Co(0001) on LaInO3(001) (orthorhombic perovskite structure) by ML-r2SCAN+rVV10 with HSE06 band edges -> n-type Schottky barrier 1.38 eV
Rh(111) on Li2SiO3(100) (lithium metasilicate structure) by ML-r2SCAN+rVV10 with HSE06 band edges -> n-type Schottky barrier 3.65 eV
LiCl(001) (rock salt type)–Sn(100) interface by ML-r2SCAN+rVV10 with HSE06 band edges -> n-type Schottky barrier 4.02 eV
Ti(0001) on SiO2(100) (rutile structure) by ML-r2SCAN+rVV10 with HSE06 band edges -> n-type Schottky barrier 2.87 eV